ML estimates for materials that may not exist (not first-principles results)

* LaMnSeN (space group P4/nmm): ML-r2SCAN meta-GGA density 5.91 g/cm³